Learned estimates of DFT results for known or invented materials:

compound & symmetry & functional & 44 component of the elastic stiffness tensor in Voigt notation [GPa] \\
\hline
Ba4C2BiS & P-6m2 & ML-DFT-r2SCAN & 10 \\
Y2P4O13 & C2221 & ML-DFT-r2SCAN & 37 \\
Ni3S4 & Fd-3m & ML-DFT-r2SCAN & 52 \\
Pd3Zn51AlHf3Ca5 & Pmmm & ML-DFT-r2SCAN & 50 \\